Compound & Method & Remark & Threshold shift [V] \\
\hline
a-SiO$_{2}$/a-HfO$_{2}$ heterostructure with a ternary oxide interlayer of 50 cation% Ce and 50 cation% V & ML-r²SCAN & a learned potential made the glass; this method failed a lab check; the HfO2 is largely crystalline & -0.44 \\
a-SiO$_{2}$/a-HfO$_{2}$ heterostructure with a ternary oxide interlayer of 50 cation% Ac and 50 cation% Ce & ML-r²SCAN & a learned potential made the glass; this method failed a lab check; the HfO2 is largely crystalline & -0.54 \\
a-SiO$_{2}$/a-HfO$_{2}$ heterostructure with a ternary oxide interlayer of 50 cation% B and 50 cation% Eu & ML-r²SCAN & a learned potential made the glass; this method failed a lab check; the HfO2 is largely crystalline & -0.34 \\
a-SiO$_{2}$/a-HfO$_{2}$ heterostructure with a ternary oxide interlayer of 75 cation% Zr and 25 cation% Th & ML-r²SCAN & a learned potential made the glass; this method failed a lab check; the HfO2 is largely crystalline & -0.18 \\
a-SiO$_{2}$/a-HfO$_{2}$ heterostructure with a ternary oxide interlayer of 75 cation% Dy and 25 cation% Tb & ML-r²SCAN & a learned potential made the glass; this method failed a lab check; the HfO2 is largely crystalline & -0.39 \\
a-SiO$_{2}$/a-HfO$_{2}$ heterostructure with a ternary oxide interlayer of 50 cation% Ac and 50 cation% Pm & ML-r²SCAN & a learned potential made the glass; this method failed a lab check; the HfO2 is largely crystalline & -0.58 \\
a-SiO$_{2}$/a-HfO$_{2}$ heterostructure with a ternary oxide interlayer of 50 cation% Mg and 50 cation% Zr & ML-r²SCAN & a learned potential made the glass; this method failed a lab check; the HfO2 is largely crystalline & -0.19 \\
a-SiO$_{2}$/a-HfO$_{2}$ heterostructure with a ternary oxide interlayer of 75 cation% In and 25 cation% Sr & ML-r²SCAN & a learned potential made the glass; this method failed a lab check; the HfO2 is largely crystalline & -0.51 \\
a-SiO$_{2}$/a-HfO$_{2}$ heterostructure with a ternary oxide interlayer of 75 cation% Pa and 25 cation% Pr & ML-r²SCAN & a learned potential made the glass; this method failed a lab check; the HfO2 is largely crystalline & -0.24 \\
a-SiO$_{2}$/a-HfO$_{2}$ heterostructure with a ternary oxide interlayer of 50 cation% Te and 50 cation% Nb & ML-r²SCAN & a learned potential made the glass; this method failed a lab check; the HfO2 is largely crystalline & -0.66 \\
a-SiO$_{2}$/a-HfO$_{2}$ heterostructure with a ternary oxide interlayer of 50 cation% Pm and 50 cation% Sm at a cation sheet density of 10.9×10¹⁴ cm⁻² & ML-r²SCAN & a learned potential made the glass; this method failed a lab check; the HfO2 is largely crystalline & -0.53 \\
a-SiO$_{2}$/a-HfO$_{2}$ heterostructure with a ternary oxide interlayer of 75 cation% Pm and 25 cation% Ba & ML-r²SCAN & a learned potential made the glass; this method failed a lab check; the HfO2 is largely crystalline & -0.83 \\
a-SiO$_{2}$/a-HfO$_{2}$ heterostructure with a ternary oxide interlayer of 50 cation% Li and 50 cation% V & ML-r²SCAN & a learned potential made the glass; this method failed a lab check; the HfO2 is largely crystalline & -0.72 \\
a-SiO$_{2}$/a-HfO$_{2}$ heterostructure with a ternary oxide interlayer of 50 cation% Cs and 50 cation% Sc & ML-r²SCAN & a learned potential made the glass; this method failed a lab check; the HfO2 is largely crystalline & -1.09 \\
amorphous SiO2/HfO2 with an oxide layer of 75% Sn and 25% Pb & ML-r²SCAN & a learned potential made the glass; this method failed a lab check; the HfO2 is largely crystalline & -0.28 \\
a-SiO$_{2}$/a-HfO$_{2}$ heterostructure with a ternary oxide interlayer of 75 cation% Sr and 25 cation% In & ML-r²SCAN & a learned potential made the glass; this method failed a lab check; the HfO2 is largely crystalline & -0.98 \\
a-SiO$_{2}$/a-HfO$_{2}$ heterostructure with a ternary oxide interlayer of 75 cation% V and 25 cation% Th & ML-r²SCAN & a learned potential made the glass; this method failed a lab check; the HfO2 is largely crystalline & -0.24 \\
a-SiO$_{2}$/a-HfO$_{2}$ heterostructure with a ternary oxide interlayer of 75 cation% La and 25 cation% Bi & ML-r²SCAN & a learned potential made the glass; this method failed a lab check; the HfO2 is largely crystalline & -0.71 \\
a-SiO$_{2}$/a-HfO$_{2}$ heterostructure with a ternary oxide interlayer of 50 cation% La and 50 cation% V & ML-r²SCAN & a learned potential made the glass; this method failed a lab check; the HfO2 is largely crystalline & -0.39 \\
amorphous SiO$_{2}$/HfO$_{2}$ with a dipole layer of Ce oxide (10.9×10¹⁴ cations/cm²) & ML-r²SCAN & a learned potential made the glass; this method failed a lab check; the HfO2 is largely crystalline & -0.49 \\
a-SiO$_{2}$/a-HfO$_{2}$ heterostructure with a ternary oxide interlayer of 75 cation% Zr and 25 cation% Li & ML-r²SCAN & a learned potential made the glass; this method failed a lab check; the HfO2 is largely crystalline & -0.36 \\
a-SiO$_{2}$/a-HfO$_{2}$ heterostructure with a ternary oxide interlayer of 75 cation% Eu and 25 cation% In & ML-r²SCAN & a learned potential made the glass; this method failed a lab check; the HfO2 is largely crystalline & -0.36 \\
amorphous SiO2/HfO2 with an oxide layer of 75% Te and 25% In & ML-r²SCAN & a learned potential made the glass; this method failed a lab check; the HfO2 is largely crystalline & -0.68 \\
a-SiO$_{2}$/a-HfO$_{2}$ heterostructure with a ternary oxide interlayer of 75 cation% Ge and 25 cation% Sm & ML-r²SCAN & a learned potential made the glass; this method failed a lab check; the HfO2 is largely crystalline & -0.17 \\
amorphous SiO2/HfO2 with an oxide layer of 75% Ba and 25% Na & ML-r²SCAN & a learned potential made the glass; this method failed a lab check; the HfO2 is largely crystalline & -1.45 \\
a-SiO$_{2}$/a-HfO$_{2}$ heterostructure with a ternary oxide interlayer of 50 cation% Li and 50 cation% B & ML-r²SCAN & a learned potential made the glass; this method failed a lab check; the HfO2 is largely crystalline & -0.70 \\
a-SiO$_{2}$/a-HfO$_{2}$ heterostructure with a ternary oxide interlayer of 50 cation% P and 50 cation% Zr & ML-r²SCAN & a learned potential made the glass; this method failed a lab check; the HfO2 is largely crystalline & -0.29 \\
a-SiO$_{2}$/a-HfO$_{2}$ heterostructure with a ternary oxide interlayer of 75 cation% Y and 25 cation% Lu & ML-r²SCAN & a learned potential made the glass; this method failed a lab check; the HfO2 is largely crystalline & -0.35 \\
a-SiO$_{2}$/a-HfO$_{2}$ heterostructure with a ternary oxide interlayer of 50 cation% Ga and 50 cation% Cu & ML-r²SCAN & a learned potential made the glass; this method failed a lab check; the HfO2 is largely crystalline & -0.22 \\
a-SiO$_{2}$/a-HfO$_{2}$ heterostructure with a ternary oxide interlayer of 50 cation% Be and 50 cation% La at a cation sheet density of 3.6×10¹⁴ cm⁻² & ML-r²SCAN & a learned potential made the glass; this method failed a lab check; the HfO2 is largely crystalline & -0.35 \\
a-SiO$_{2}$/a-HfO$_{2}$ heterostructure with a ternary oxide interlayer of 75 cation% W and 25 cation% Mg & ML-r²SCAN & a learned potential made the glass; this method failed a lab check; the HfO2 is largely crystalline & -0.19 \\
a-SiO$_{2}$/a-HfO$_{2}$ heterostructure with a ternary oxide interlayer of 50 cation% Ce and 50 cation% Po & ML-r²SCAN & a learned potential made the glass; this method failed a lab check; the HfO2 is largely crystalline & -0.71 \\